Neural-network predictions for possibly hypothetical materials:

Calculations on the interface between largely disordered Al$_3$Ir and amorphous HfO$_2$, with 7 O/nm² at the interface with ML-DFT-r2SCAN (remark: a learned potential made the glass) yield an unrelaxed work of adhesion of 3.44 J m-2.
With ML-r2SCAN+rVV10, we obtain for RbPbF$_3$ in Pm$\bar{3}$m an incompressibility of 44.9 GPa.
Calculations on C$_{16}$H$_{20}$CuMo$_6$N$_6$O$_{22}$ in P$\bar{1}$ with ML-r2SCAN+rVV10 yield a hole mass of 18.8 mₑ.
Calculations on Cu3SiO5 in C2/m with ML-r2SCAN+U (remark: without LO-TO splitting) yield an ω$_{max}$(Γ) of 980 cm⁻¹.
Calculations on In2TiI6O18 in R-3 with ML-DFT-r2SCAN (remark: without LO-TO splitting) yield an ω$_{max}$(Γ) of 839 cm⁻¹.
Calculations on Ta$_5$Cr$_{10}$Si$_3$B$_6$ in P4/mmm with ML-PBEsol + SOC yield a bulk resistivity at room temperature of 62 μΩ-cm.
Calculations on Au(110)/ML GaSe with ML-r2SCAN+rVV10 yield a rigid work of separation of 0.59 J m-2.
Calculations on a dilute Hf impurity in Re in P6$_3$/mmc with ML-DFT-r2SCAN yield an enthalpy of solution from the pure element of 0.28 eV.
Calculations on the InAs$_{0.875}$Sb$_{0.125}$/In$_{0.3125}$Ga$_{0.6875}$Sb interface, coherently strained to (001)-oriented InAs with ML-HSE06 + SOC (remark: this method failed a lab check) yield an electron barrier from the first layer into the second layer of 0.79 eV.
With ML-DFT-r2SCAN, we obtain for Ti3Si in Pm-3n an incompressibility of 131 GPa.
With ML-r2SCAN+rVV10, we obtain for the (110) surface of LiY3In8S17 in P4332 (from the bulk band edges) an E$_{vac}$ − E$_{VBM}$ of 6.68 eV.
Calculations on a neutral N vacancy (VN) in Lu$_3$TiN$_4$ in Cmmm (N-rich) with ML-DFT-r2SCAN yield an E$_f$ of 4.03 eV.